# Estimates from a network trained on simulations for materials that may not exist (not first-principles results)

Crystal & Space group & System & Theory & Remark & Result \\
\hline
Rh2Si on O-terminated diamond(111) & - & - & ML-DFT-r2SCAN & - & specific interfacial energy -3.16 J m-2 \\
YSbO4 & P-1 & - & ML-DD-r2SCANH with spin-orbit coupling & - & predicted bandgap 5.54 eV \\
In3SbTe3 & R3m & - & ML-r2SCAN+rVV10 & - & bulk elastic modulus 29.3 GPa \\
In3Ir2Pt & P4/mmm & - & ML-DFT-r2SCAN & - & predicted bandgap 0.00 eV \\
PdS2 (palladium disulfide) & P-43m & - & ML-r2SCAN+rVV10 & - & modulus of rigidity (G) 21.9 GPa \\
Mg3Ga6As8 & Pmm2 & - & ML-DFT-HSE06 & - & ion-clamped dielectric constant 9.5 \\
amorphous 55.6HfO2-37.4MgO-7P2O5 (mol%) & - & - & ML-DFT-r2SCAN & a learned potential made the glass & static relative permittivity 13.8 \\
LiLa2US6 & P2_1/c & - & ML-DFT-HSE06 & - & predicted bandgap 2.62 eV \\
Ti3CP2 & C2/m & - & ML-DFT-r2SCAN & - & bulk elastic modulus 175 GPa \\
ScPb3 & I4/mmm & migration of the Pb vacancy, path: the easiest & ML-r2SCAN on a learned potential's paths & - & diffusion barrier 0.30 eV \\
CsDy3Se5 & Pnma & - & ML-r2SCAN+rVV10 & 4f levels left out & predicted bandgap 1.90 eV \\
amorphous Ni68W32 oxide & - & - & ML-r2SCAN+rVV10 & a learned potential made the glass & elastic modulus 65 GPa \\
La2CaMnO6 & C2/m & - & ML-r2SCAN+U & - & effective mass of a hole (m*h) 3.16 m0 \\
Zr4NiTeS6O6 & Pmmn & interstitial O & ML-r2SCAN with HSE06 band edges & further charges may be stable & (0/+1) defect level above the top of the valence band 0.32 eV \\
Ba4V2ReAgO12 & I4/mmm & - & ML-r2SCAN+U & - & formation energy from the elements -2.57 eV/atom \\
C21H14N2O & P2_1 & (001) facet & ML-r2SCAN+rVV10 & - & ionisation energy 5.15 eV \\
ZnIn2GeN4 & R3m & - & ML-DFT-r2SCAN & - & predicted bandgap 0.00 eV \\
amorphous 95.8SiO2-4.2Nb2O5 (mol%) & - & - & ML-r2SCAN+rVV10 & a learned potential made the glass & elastic modulus 64 GPa \\
amorphous Pb20Se57S9Ta14 & - & - & ML-r2SCAN+rVV10 & a learned potential made the glass & formation energy per atom (E_form) -0.55 eV/atom \\
amorphous Ni45Zr34Ba21 oxide & - & - & ML-r2SCAN+rVV10 & a learned potential made the glass & elastic modulus 82 GPa \\
MgBi4S7 & Cm & - & ML-GW (G₀W₀@r2SCAN) & - & predicted bandgap 1.63 eV \\
Sn2HF3 & P2_13 & - & ML-DFT-r2SCAN & - & static dielectric constant κ 16.9 \\
BiSbSe3 & Pnma & (001) facet & ML-r2SCAN+rVV10 & - & ionisation energy 5.69 eV \\
ErSi/ZnTe(001) interface & - & - & ML-DFT-r2SCAN & - & specific interfacial energy -0.08 J m-2 \\